{"formula": "SrO₂(001) on Pb₂ZrTiO₆(110) [perovskite (100)]", "xc": "ML-r2SCAN+rVV10 with HSE06 band edges", "VBM of the film relative to the substrate [eV]": -0.57}
{"formula": "Pnma PrScO3(100) on P4/nmm SnO(001)", "xc": "ML-r2SCAN+rVV10 with HSE06 band edges", "remark": "4f levels left out", "VBM of the film relative to the substrate [eV]": -2.86}
{"formula": "Xe(111) on ZnO(112̄0)", "xc": "ML-r2SCAN+rVV10 with HSE06 band edges", "VBM of the film relative to the substrate [eV]": -1.47}
{"formula": "B₆O(0001) on cubic HfO₂(110)", "xc": "ML-r2SCAN+rVV10 with HSE06 band edges", "VBM of the film relative to the substrate [eV]": 1.55}
{"formula": "InP(100) on SrNiF₆(101̄0)", "xc": "ML-r2SCAN+rVV10 with HSE06 band edges", "VBM of the film relative to the substrate [eV]": 3.06}
{"formula": "BeO(112̄0) on Si(110), lattice match 3", "xc": "ML-r2SCAN+rVV10 with HSE06 band edges", "VBM of the film relative to the substrate [eV]": -4.64}
{"formula": "SnSe(010) (Cmcm) on Ba₂ZnN₂(001)", "xc": "ML-r2SCAN+rVV10 with HSE06 band edges", "VBM of the film relative to the substrate [eV]": -0.21}
{"formula": "LaInO₃(110) on Ag₃PS₄(100)", "xc": "ML-r2SCAN+rVV10 with HSE06 band edges", "VBM of the film relative to the substrate [eV]": -1.12}
{"formula": "Pmc21 AlInN2(100) [wurtzite (11-20)] on C2/c LuNbO4(010)", "xc": "ML-r2SCAN+rVV10 with HSE06 band edges", "VBM of the film relative to the substrate [eV]": 2.02}
{"formula": "RbSmS₂(0001) on RbLaO₂(0001)", "xc": "ML-r2SCAN+rVV10 with HSE06 band edges", "remark": "4f levels left out", "VBM of the film relative to the substrate [eV]": 0.41}
{"formula": "CdTe(110) on FeAs₂(010)", "xc": "ML-r2SCAN+rVV10 with HSE06 band edges", "VBM of the film relative to the substrate [eV]": -0.01}
{"formula": "P2/c MgWO4(110) on Pm-3m Mg3NF3(100)", "xc": "ML-r2SCAN+rVV10 with HSE06 band edges", "VBM of the film relative to the substrate [eV]": -1.86}
{"formula": "4H SiC(0001)A on MoO₃(100)", "xc": "ML-r2SCAN+rVV10 with HSE06 band edges", "VBM of the film relative to the substrate [eV]": 1.22}
{"formula": "ThCu₂P₂(0001) on InAs(110)", "xc": "ML-r2SCAN+rVV10 with HSE06 band edges", "VBM of the film relative to the substrate [eV]": 0.34}
{"formula": "Fm-3m NaF(100) on I-42d CuBS2(101)", "xc": "ML-r2SCAN+rVV10 with HSE06 band edges", "VBM of the film relative to the substrate [eV]": -4.00}
{"formula": "AlInAs₂(100) [zincblende (110)] on CaSb₂O₆(101̄1)", "xc": "ML-r2SCAN+rVV10 with HSE06 band edges", "VBM of the film relative to the substrate [eV]": 3.65}
{"formula": "Ca₂AsI(101̄4) on PbCl₂(001)", "xc": "ML-r2SCAN+rVV10 with HSE06 band edges", "VBM of the film relative to the substrate [eV]": 2.86}
{"formula": "Si₂N₂O(110) on BeSe(100)", "xc": "ML-r2SCAN+rVV10 with HSE06 band edges", "VBM of the film relative to the substrate [eV]": -1.51}
{"formula": "R3m InSe(0001) on Cmc21 Si2N2O(100)", "xc": "ML-r2SCAN+rVV10 with HSE06 band edges", "VBM of the film relative to the substrate [eV]": 3.15}
{"formula": "R-3m SnSb2Te4(0001) on Fd-3m Si(100), fit 2", "xc": "ML-r2SCAN+rVV10 with HSE06 band edges", "VBM of the film relative to the substrate [eV]": 0.45}
{"formula": "InAs(100) on Ca₄P₂O(001)", "xc": "ML-r2SCAN+rVV10 with HSE06 band edges", "VBM of the film relative to the substrate [eV]": 0.65}
{"formula": "BaSiO₃(001) on CaS(100)", "xc": "ML-r2SCAN+rVV10 with HSE06 band edges", "VBM of the film relative to the substrate [eV]": -2.25}
{"formula": "R-3m RbErO2(10-14) on Fddd Sc2S3(001)", "xc": "ML-r2SCAN+rVV10 with HSE06 band edges", "remark": "4f levels left out", "VBM of the film relative to the substrate [eV]": -1.30}
{"formula": "MgSb₂O₆(001) on Sr₂NBr(0001)", "xc": "ML-r2SCAN+rVV10 with HSE06 band edges", "VBM of the film relative to the substrate [eV]": -2.12}
{"formula": "WSe₂(0001) on BaGeO₃(001)", "xc": "ML-r2SCAN+rVV10 with HSE06 band edges", "VBM of the film relative to the substrate [eV]": 1.81}
{"formula": "Cu₂CdSiTe₄(001) on MnTe(101̄2)", "xc": "ML-r2SCAN+rVV10 with HSE06 band edges", "VBM of the film relative to the substrate [eV]": 0.00}
{"formula": "LaAsTe(001) on CoAsS(010)", "xc": "ML-r2SCAN+rVV10 with HSE06 band edges", "VBM of the film relative to the substrate [eV]": 0.91}
{"formula": "P-4m2 AlGaAs2(100) [zincblende (110)] on Fm-3m GeTe(111)", "xc": "ML-r2SCAN+rVV10 with HSE06 band edges", "VBM of the film relative to the substrate [eV]": -0.76}
{"formula": "cubic C(100) on GeSe(001)", "xc": "ML-r2SCAN+rVV10 with HSE06 band edges", "VBM of the film relative to the substrate [eV]": -0.68}
{"formula": "Ag₂GeS₃(100) on hexagonal MoTe₂(0001)", "xc": "ML-r2SCAN+rVV10 with HSE06 band edges", "VBM of the film relative to the substrate [eV]": -0.76}
{"formula": "F-43m AlP(110) on R-3m LiCoO2(0001)", "xc": "ML-r2SCAN+rVV10 with HSE06 band edges", "VBM of the film relative to the substrate [eV]": -0.37}
{"formula": "AlN(101̄0) on GaAs(110)", "xc": "ML-r2SCAN+rVV10 with HSE06 band edges", "VBM of the film relative to the substrate [eV]": -2.32}